Estimates for ideal, clean interfaces

With ML-predicted r2SCAN+rVV10, we obtain for orthorhombic InGaN2 (100) [wurtzite (11-20)] with a tetragonal K2MgH4 (001) overlayer a work of separation of 1.2 J/m².
Calculations on tetragonal Co2B (101) with a CrB-type NiB (010) overlayer with ML-predicted r2SCAN+rVV10 yield a work of separation of 3.7 J/m².
With ML-predicted r2SCAN+rVV10, we obtain for R-3m Ge4As2Te7(0001) on Fm-3m Li3Sb(111) a work of separation of 0.5 J/m².
Calculations on R3c BiFeO3(11-20) on Fd-3m ZnAl2O4(110) with ML-predicted r2SCAN+rVV10 yield a work of separation of 3.2 J/m².
Calculations on NaTl-type LiGa (110) with a cubic Sc3InN (100) overlayer with ML-predicted r2SCAN+rVV10 yield a work of separation of 1.7 J/m².
With ML-predicted r2SCAN+rVV10, we obtain for orthorhombic CsPbBr3 (010) with a cubic KZnF3 (100) overlayer a work of separation of 0.8 J/m².
Calculations on monoclinic CoGe (100) with a hexagonal Ta2GaC (0001) overlayer with ML-predicted r2SCAN+rVV10 yield a work of separation of 4.2 J/m².
Calculations on cubic CsF (100) with a tetragonal SnO (001) overlayer with ML-predicted r2SCAN+rVV10 yield a work of separation of 0.2 J/m².
Calculations on P-6m2 MoC(10-11) on Pbcn MgNb2O6(100) with ML-predicted r2SCAN+rVV10 (remark: this method failed a lab check: work of separation) yield a work of separation of 1.5 J/m².
Calculations on Sb (0001) deposited on YVO4 (100) with ML-predicted r2SCAN+rVV10 (remark: this method failed a lab check: a work of adhesion's change between two substrates) yield a work of separation of 0.4 J/m².
Calculations on trigonal Ti3O (10-10) with a tetragonal CoSn2 (110) overlayer with ML-predicted r2SCAN+rVV10 yield a work of separation of 3.2 J/m².
Calculations on tetragonal Sr3Ti2O7 (001) with a face-centered cubic Ni (100) overlayer with ML-predicted r2SCAN+rVV10 (remark: this method failed a lab check: work of separation) yield a work of separation of 0.9 J/m².
With ML-predicted r2SCAN+rVV10, we obtain for α-Ti3SiC2 (0001) with a cubic TiIr3 (100) overlayer a work of separation of 6.5 J/m².
Calculations on bcc Na (110) with an α-Ta (100) overlayer with ML-predicted r2SCAN+rVV10 yield a work of separation of 1.1 J/m².